Machine-learning estimates, not calculations

According to ML-predicted HSE06, a single Sr atom replacing Zr and one Fe atom in place of a host Zr atom on neighbouring sites in monoclinic ZrO2 (remark: shallow levels aren't counted) has a position of the +1/0 level above the VBM of 0.64 eV. At the estimated HSE06 level, tin at a lanthanum site paired with interstitial hydrogen in A-La2O3 (remark: shallow levels aren't counted) shows a transition level above valence band (0/-2) of 3.92 eV. According to estimated HSE06, silver in place of one silicon atom paired with interstitial iron in diamond cubic Si (remark: shallow levels aren't counted) has an energy of the +1/0 transition above the valence band top of 0.53 eV. At the surrogate HSE06 level, Mn on Hf's site next to interstitial Cu in Hf0.5Zr0.5O2 in hafnia's polar orthorhombic form, with Hf and Zr in alternate (001) planes (remark: shallow levels aren't counted) shows a thermodynamic 0/-1 level above the valence band of 2.99 eV.